# Estimates from a network trained on simulations for real and hypothetical materials

ML-r2SCAN+rVV10 predicts that double-layer HfNBr (remark: this method failed a lab check) has an ideal work of separation of 0.25 J/m^2.
ML-r2SCAN+rVV10 with HSE06 band edges predicts that the Pt₃Sn(111)/ML WSe₂ junction (remark: this method failed a lab check) has a Schottky barrier height for electrons of 1.0 eV.
ML-r²SCAN gives the (100) surface of La12MnAg10Rh in Cmmm a work function φ of 3.0 eV.
ML-r²SCAN gives the amorphous SiO₂/HfO₂ interface modified by an oxide layer of 50 at.% La and 50 at.% Te on a cation basis (remark: a learned potential made the glass; this method failed a lab check; the HfO2 is largely crystalline) a V_th shift of -0.63 V.
ML-r²SCAN predicts that a solid solution of sulfur in copper at a temperature of 400 K has a segregation free energy at grain boundaries (ΔF_seg) of -1.0 eV.
ML-r²SCAN gives a neutral sulfur vacancy in Al₄Gd₃LaS₁₂ in Im-3 (S-rich) a defect formation energy of 3.6 eV.
ML-r2SCAN+rVV10 predicts that a-Zr₃₂.₁₇Nb₁O₆₆.₈₃ (remark: a learned potential made the glass) has an E-modulus of 139 GPa.
ML-r2SCAN and HSE06 predicts that Ca2EuTaO6 in R-3 has an ε_s of 28.
ML-r²SCAN predicts that Al₅C₃As in Fm-3m has a directionally averaged lattice thermal conductivity κ_l at 300 K for a monoisotopic composition (Peierls–Boltzmann equation, r2SCAN) of 16 W m-1 K-1.
ML-r2SCAN+rVV10 predicts that K₃TeF in Pm-3m has a predicted E_g of 3.1 eV.
ML-r²SCAN gives a-Sr₂₈.₈Si₁₇.₇O₃₂.₁N₂₁.₄ (remark: a learned potential made the glass) a formation energy per atom (ΔE_f) of -2.3 eV per atom.
ML-r²SCAN predicts that a-Si₃₁.₁Ta₅.₅O₃₈N₂₅.₃ (remark: a learned potential made the glass) has a predicted electronic band gap taking tail states into account of 2.3 eV.
ML-r²SCAN gives a neutral boron vacancy in Fe₂HfB₂ in Fddd (B-rich) a defect formation energy of 2.0 eV.
ML-HSE06 + spin-orbit coupling predicts that the AlAsSb (Sb fraction 0.8125)–GaSb heterointerface, strained to InP (110) (remark: this method failed a lab check) has a valence-band edge of AlAs₀.₁₈₇₅Sb₀.₈₁₂₅ above that of GaSb of -0.6 eV.
ML-HSE06 gives GeSi3H2Cl2 in Pm a predicted E_g of 2.2 eV.
ML-r2SCAN+rVV10 gives Au(111) bonded to KBr(001) (rock salt structure) (remark: this method failed a lab check) a work of separation W_sep of 0.4 J/m^2.